# ML estimates for possibly hypothetical materials (not calculations)

## brackebuschite (HMnO9Pb2V2)
ML-r2SCAN+U results
κ_ph,min: 0.89 W m-1 K-1

## BiSbSe3 (R3m, rhombohedral)
ML-r2SCAN+rVV10 results
κ_ph,min: 0.388 W m-1 K-1

## AuLa5Sn3 (P6_3/mcm, hexagonal)
ML-r2SCAN meta-GGA results
remark: probably metallic, and in good metals electrons carry most of the heat
κ_ph,min: 0.402 W m-1 K-1

## La3In3NiSn3 (C2)
ML-r2SCAN meta-GGA results
remark: probably metallic, and in good metals electrons carry most of the heat
κ_ph,min: 0.496 W m-1 K-1

## Bi13LaSc26 (P2/m, monoclinic)
ML-r2SCAN+rVV10 results
remark: probably metallic, and in good metals electrons carry most of the heat
κ_ph,min: 0.588 W m-1 K-1

## Al4O8Ti (C2/m, monoclinic)
ML-r2SCAN meta-GGA results
κ_ph,min: 2.40 W m-1 K-1

## Cu6GaGe6Mg3Y3 (P4mm, tetragonal)
ML-r2SCAN meta-GGA results
remark: probably metallic, and in good metals electrons carry most of the heat
κ_ph,min: 0.91 W m-1 K-1

## BaAu2Si2 (P4/nmm)
ML-r2SCAN meta-GGA results
remark: probably metallic, and in good metals electrons carry most of the heat
κ_ph,min: 0.583 W m-1 K-1